ML estimates for materials that may not exist

Calculations on amorphous Fe76Nb24 oxide with ML-r2SCAN with HSE06's shift (remark: a learned potential made the glass; this method failed a lab check) yield an estimated Tauc optical gap of 3.94 eV.
With ML-DFT (r2SCAN), we obtain for hexagonal Ga1 In2 Sc6 (space group P-62m, hexagonal) a modulus of elasticity in shear of 41.1 GPa.
Calculations on cubic Ag9 Ba3 Mg1 Ni3 Sn6 (space group I-43m, cubic) with ML-DFT (r2SCAN) yield a bulk resistivity at room temperature of 45.3 uOhm cm.
With ML-r2SCAN+rVV10, we obtain for monoclinic Cr4 Te8 Y1 (space group C2/m, monoclinic) an enthalpy of formation of -0.63 eV/atom.
With ML-r2SCAN+rVV10, we obtain for amorphous Ge35Si19Te34Se12 (remark: a learned potential made the glass) a density of 4.73 g cm⁻³.
Calculations on the interface of LaScO3 with Y0.5La0.5ScO3 grown on SrTiO3(001) with an ML model of a dielectric-dependent hybrid with spin–orbit coupling (remark: this method failed a lab check) yield a valence band discontinuity ΔEv (positive if higher in LaScO3) of 0.01 eV.
Calculations on amorphous Zr0.7Mg0.3O1.7 on monolayer WS2 with ML-r2SCAN with hybrid band edges (remark: a learned potential made the glass; this method failed a lab check) yield a conduction band discontinuity (Zr0.7Mg0.3O1.7 relative to WS2) of 2.06 eV.
Calculations on the (103) facet of tetragonal Au6 Cu1 Ga2 (space group I4/mmm, tetragonal) with ML-r2SCAN+rVV10 yield an electron work function of 4.88 eV.
With ML-DFT (r2SCAN), we obtain for the (100) facet of orthorhombic Fe1 Ir1 Mg2 P2 (space group Ibam, orthorhombic) a r²SCAN ΔE_ads(F) of -2.06 eV.
With ML-hybrid DFT (HSE06), we obtain for substitutional chlorine on the oxygen site (Cl_O) in trigonal In1 O3 Si1 (space group P-31m, trigonal) (remark: further charges may be stable) a charge-state transition level (0/-) referenced to the VBM of 3.92 eV.
Calculations on orthorhombic Ge2 La3 Pt1 (space group Pnma, orthorhombic) with ML-DFT-PBEsol yield a modulus of elasticity in shear of 28.4 GPa.
Calculations on a zinc vacancy defect (v_Zn) in rhombohedral As1 La1 O1 Zn1 (space group R-3m, rhombohedral) with ML-r2SCAN with HSE06 band edges (remark: further charges may be stable) yield a charge-state transition level (0/-) referenced to the VBM of 0.00 eV.
With ML-r2SCAN+rVV10, we obtain for K2PtS2(011) on CaTe(100) (remark: this method failed a lab check) a work of separation W_sep of 0.40 J/m^2.
Calculations on orthorhombic Ga3 Zr2 (space group Fdd2, orthorhombic) with ML-DFT (r2SCAN) yield a modulus of elasticity in shear of 77 GPa.
With an ML model of a dielectric-dependent hybrid with spin–orbit coupling, we obtain for the interface of NaSbO3 with Pb0.5Ba0.5TiO3 grown on NdGaO3(001) (remark: this method failed a lab check) a conduction band discontinuity ΔEc (positive if higher in Ba0.5Pb0.5TiO3) of 0.80 eV.
With ML-HSE06 with spin–orbit coupling, we obtain for the interface of AlSb with In0.1875Al0.5625Ga0.25As0.4375Sb0.5625 grown on InP(110) (remark: this method failed a lab check) a conduction band discontinuity ΔEc (positive if higher in In0.1875Al0.5625Ga0.25As0.4375Sb0.5625) of 0.16 eV.
Calculations on MoB2 on GaAs(001) with ML-r2SCAN with HSE06 band edges (remark: this method failed a lab check) yield an n-type Schottky barrier height of 0.58 eV.
With ML-DFT (r2SCAN), we obtain for triclinic Bi7 Ge7 Ir3 Rh3 Tm2 (space group P-1, triclinic) a plasma frequency of 2.19 eV.
Calculations on PbS(100) on CuGaSe2(110) with ML-r2SCAN+rVV10 (remark: this method failed a lab check) yield a work of separation W_sep of 0.46 J/m^2.
With ML-DFT (r2SCAN), we obtain for triclinic Be3 Mg1 N4 O2 Si2 (space group P-1, triclinic) a r2SCAN high-frequency relative permittivity of 3.70.
Calculations on the (10-11) facet of hexagonal Cr3 Rb1 S3 (space group P63/m, hexagonal) (from the bulk band edges) with ML-hybrid DFT (HSE06) yield an ionisation energy of 4.60 eV.
Calculations on tetragonal Cu2 Si1 Sr1 (space group P-4m2, tetragonal) with ML-DFT (r2SCAN) yield an enthalpy of formation of -0.21 eV/atom.
With ML-DFT (r2SCAN), we obtain for the (100) facet of orthorhombic Cu1 Pd2 Sc1 (space group Pmmn, orthorhombic) a surface energy per unit area of 1.50 J/m^2.
With ML-DFT (r2SCAN), we obtain for a neutral rhodium vacancy defect (v_Rh) in orthorhombic Au1 Cu1 Mg1 Rh1 (space group Pmmm, orthorhombic) (Rh-rich) a formation enthalpy of 0.94 eV.
Calculations on YCl3·6H2O (space group P2/c) with ML-r2SCAN+rVV10 yield a hole effective mass of 6.3 m_0.
Calculations on C vacancy in BeSi4C4 (space group R3m) with ML-DD-RSH-CAM (remark: further charges may be stable) yield a charge-state transition level (+/0) referenced to the VBM of 1.42 eV.
Calculations on the (100) facet of orthorhombic Co2 Dy6 Hg1 (space group Immm, orthorhombic) with ML-DFT (r2SCAN) yield a surface energy per unit area of 1.11 J/m^2.
Calculations on a rhodium vacancy defect (v_Rh) in rhombohedral ordered Ca2Ta0.75Nb0.25RhO6 (space group R3m, rhombohedral) (growth conditions most conducive to defect formation) with ML-r2SCAN with HSE06 band edges (remark: further charges may be stable) yield a formation energy with the Fermi level at midgap of 0.48 eV.
With ML-DFT (r2SCAN), we obtain for CuAl on H-terminated diamond(110) an interfacial energy of 0.53 J/m^2.
With ML-r2SCAN+rVV10, we obtain for the (310) facet of tetragonal As2 Sb1 Sn3 (space group I4/mmm, tetragonal) a surface energy per unit area of 0.58 J/m^2.
With ML-DFT (r2SCAN), we obtain for tetragonal Ga4 La1 Zn3 (space group P4/mmm, tetragonal) a plasma frequency of 5.13 eV.
Calculations on 72.7SiO2·13.6La2O3·13.6TiO2 glass with ML-DFT (r2SCAN) (remark: a learned potential made the glass) yield an estimated Eg including tail states of 3.53 eV.